ML estimates for possibly hypothetical materials.

| crystal | functional | remark | electron barrier height [eV] |
|---|---|---|---|
| YSb deposited on c-BN(110) | ML-r2SCAN with HSE06 band edges | this method failed a lab check | 2.52 |